Machine-learning estimates, not calculations

{"formula": "cubic Co2MnGa(110) covered by hexagonal PdTe(10-10)", "xc": "ML-estimated r2SCAN+rVV10", "work of interfacial separation [J m⁻²]": 2.18}
{"formula": "P-3m1 CaMg2N2(10-11) on I4/mcm TlInTe2(110)", "xc": "ML-estimated r2SCAN+rVV10", "work of interfacial separation [J m⁻²]": 0.61}
{"formula": "Fm-3m YB12(111) on Im-3m K(110)", "xc": "ML-estimated r2SCAN+rVV10", "work of interfacial separation [J m⁻²]": 1.41}
{"formula": "cubic Cu(111) covered by cubic Fe3Al(100)", "xc": "ML-estimated r2SCAN+rVV10", "work of interfacial separation [J m⁻²]": 3.14}
{"formula": "cubic Cu3TaTe4(110) covered by cubic SnF3(110)", "xc": "ML-estimated r2SCAN+rVV10", "work of interfacial separation [J m⁻²]": 0.47}
{"formula": "cubic Bi2Ru2O7(111) covered by trigonal PtTe2(0001)", "xc": "ML-estimated r2SCAN+rVV10", "work of interfacial separation [J m⁻²]": 0.67}
{"formula": "orthorhombic ZrO2(100) covered by orthorhombic ScAlN2(010) [wurtzite (10-10)]", "xc": "ML-estimated r2SCAN+rVV10", "work of interfacial separation [J m⁻²]": 2.05}
{"formula": "P63/mcm Hf5Si3(10-10) on Pnnm CrB4(101)", "xc": "ML-estimated r2SCAN+rVV10", "work of interfacial separation [J m⁻²]": 4.01}
{"formula": "orthorhombic IrGe(011) covered by cubic Al(111)", "xc": "ML-estimated r2SCAN+rVV10", "work of interfacial separation [J m⁻²]": 2.55}
{"formula": "tetragonal BaSrTi2O6(110) [perovskite (100)] covered by orthorhombic Sr3Sn2O7(100)", "xc": "ML-estimated r2SCAN+rVV10", "work of interfacial separation [J m⁻²]": 2.98}
{"formula": "cubic Rb2O(111) covered by cubic NaCl(100)", "xc": "ML-estimated r2SCAN+rVV10", "work of interfacial separation [J m⁻²]": 0.22}
{"formula": "cubic ZnSe(110) covered by orthorhombic ZnGeN2(010)", "xc": "ML-estimated r2SCAN+rVV10", "work of interfacial separation [J m⁻²]": 0.92}
{"formula": "Fm-3m LaTe(100) on P-4m2 CdZnTe2(100) [zincblende (110)]", "xc": "ML-estimated r2SCAN+rVV10", "remark": "this method failed a lab check: work of separation", "work of interfacial separation [J m⁻²]": 0.76}
{"formula": "Cmcm NiB(111) on Pm-3m TbMg(110)", "xc": "ML-estimated r2SCAN+rVV10", "work of interfacial separation [J m⁻²]": 3.02}
{"formula": "P63/mcm Zr5Si3(0001) on R-3m PtTe(0001)", "xc": "ML-estimated r2SCAN+rVV10", "work of interfacial separation [J m⁻²]": 2.08}
{"formula": "Pnma IrSi(011) on I4/mmm Pt2Si(101)", "xc": "ML-estimated r2SCAN+rVV10", "work of interfacial separation [J m⁻²]": 2.55}
{"formula": "Ir(001) bonded to Ti-terminated Ti2AlC(0001)", "xc": "ML-estimated r2SCAN+rVV10", "remark": "this method has passed no lab check, and failed one on pairs that react", "work of separation (WoS) [J m⁻²]": 6.98}
{"formula": "Fm-3m Cu(100) on Fm-3m YH2(110)", "xc": "ML-estimated r2SCAN+rVV10", "work of interfacial separation [J m⁻²]": 1.88}
{"formula": "cubic Co(100) covered by cubic Al(111)", "xc": "ML-estimated r2SCAN+rVV10", "work of interfacial separation [J m⁻²]": 4.29}
{"formula": "Ga(010) bonded to WC-terminated W2C(110)", "xc": "ML-estimated r2SCAN+rVV10", "remark": "this method has passed no lab check, and failed one on pairs that react", "work of separation (WoS) [J m⁻²]": 2.96}
{"formula": "Fm-3m ThGe(100) on Pmmn TaNi3(010)", "xc": "ML-estimated r2SCAN+rVV10", "work of interfacial separation [J m⁻²]": 4.32}
{"formula": "P4/mmm Ba2Nb5O9(001) on R-3m RbHoS2(0001)", "xc": "ML-estimated r2SCAN+rVV10", "remark": "this method failed a lab check: work of separation", "work of interfacial separation [J m⁻²]": 0.43}
{"formula": "orthorhombic BeSiN2(010) covered by cubic LiTl(100)", "xc": "ML-estimated r2SCAN+rVV10", "remark": "this method failed a lab check: work of separation", "work of interfacial separation [J m⁻²]": 1.95}
{"formula": "P-3m1 PtTe2(0001) on P4/nmm Ba2OTe(001)", "xc": "ML-estimated r2SCAN+rVV10", "remark": "this method failed a lab check: work of separation", "work of interfacial separation [J m⁻²]": 0.41}
{"formula": "Ni(001) bonded to Mo2N(101)", "xc": "ML-estimated r2SCAN+rVV10", "remark": "this method has passed no lab check, and failed one on pairs that react", "work of separation (WoS) [J m⁻²]": 4.05}
{"formula": "tetragonal TiAlN2(001) [rock salt (100)] covered by TaN(10-10) (P-62m)", "xc": "ML-estimated r2SCAN+rVV10", "work of interfacial separation [J m⁻²]": 4.02}
{"formula": "tetragonal Cu2CdGeSe4(103) covered by hexagonal Cd(0001)", "xc": "ML-estimated r2SCAN+rVV10", "remark": "this method failed a lab check: work of separation", "work of interfacial separation [J m⁻²]": 0.65}
{"formula": "P63/mmc Ru(0001) on R32 Ni3Se2(10-11)", "xc": "ML-estimated r2SCAN+rVV10", "work of interfacial separation [J m⁻²]": 2.56}
{"formula": "cubic ZrO2(111) covered by cubic ThGe(100)", "xc": "ML-estimated r2SCAN+rVV10", "remark": "this method failed a lab check: work of separation", "work of interfacial separation [J m⁻²]": 1.12}
{"formula": "Fd-3m MgCu2(110) on Fm-3m LaBi(100)", "xc": "ML-estimated r2SCAN+rVV10", "work of interfacial separation [J m⁻²]": 1.59}
{"formula": "tetragonal MgGeP2(001) covered by tetragonal VNi3(001)", "xc": "ML-estimated r2SCAN+rVV10", "remark": "this method failed a lab check: work of separation", "work of interfacial separation [J m⁻²]": 3.48}
{"formula": "cubic K(110) covered by cubic ScSb(100)", "xc": "ML-estimated r2SCAN+rVV10", "work of interfacial separation [J m⁻²]": 0.71}